Predictions of a model fitted to DFT for known or invented materials.

Ra3V2Se8 (space group #166), (0001) facet, from the bulk band edges; ML-r2SCAN+rVV10; ionization potential 3.95 eV
BiSb3O6 (space group #4), (001) facet, from the bulk band edges; ML-r2SCAN; ionization potential 5.42 eV
ZnSiO3 (space group #63), (011) facet, from the bulk band edges; ML-r2SCAN; ionization potential 7.98 eV
Y(NO3)3 (space group P21/c), (100) surface, from the bulk band edges; ML-r2SCAN+rVV10; ionization potential 8.76 eV
BS (space group #139), (211) facet, from the bulk band edges; ML-HSE06; ionization potential 6.00 eV
Ga2NiO3F2 (space group Cccm), (010) surface, from the bulk band edges; ML-HSE06; ionization potential 9.13 eV
LaMoBO6 (space group #4), (011) facet, from the bulk band edges; ML-HSE06; ionization potential 8.69 eV
Ba2Al2O5 (space group #9), (010) facet, from the bulk band edges; ML-r2SCAN; ionization potential 4.77 eV